Within ML-r²SCAN+rVV10, a-TeZrTiOx (Te:Zr:Ti = 52:43:5) (remark: a learned potential made the glass) is found to have a density of 5.2 g/cm³.

Within ML-r²SCAN+rVV10, amorphous Al58Ti26Y16 oxide (remark: a learned potential made the glass) is found to have a density of 3.8 g/cm³.

amorphous Co34B28Sn22In16 oxide was studied in ML-r²SCAN+rVV10 (remark: a learned potential made the glass), where its density equals 5.3 g/cm³.

a-Al0.75Pb0.25O1.38 was studied in ML-r²SCAN+rVV10 (remark: a learned potential made the glass), where its density equals 4.8 g/cm³.

a-Sn0.5Ge0.33Al0.17O1.92 was studied in ML-r²SCAN+rVV10 (remark: a learned potential made the glass), where its density equals 5.4 g/cm³.

a-In0.52Al0.27Ga0.12Sn0.09O1.54 was studied in ML-r²SCAN+rVV10 (remark: a learned potential made the glass), where its density equals 5.8 g/cm³.

Within ML-r²SCAN+rVV10, amorphous hafnium lanthanum scandium oxynitride (Hf0.72La0.21Sc0.07O1.399N0.307) (remark: a learned potential made the glass) is found to have a density of 8.5 g/cm³.

W0.74P0.17Fe0.09 metallic glass was studied in ML-r2SCAN (remark: a learned potential made the glass), where its density equals 16.1 g/cm³.